Output of a DFT surrogate for known or invented materials.

When BGO (bismuth orthogermanate) is calculated with ML-r²SCAN, the electronic polarizability volume is 36 Å³ per formula unit.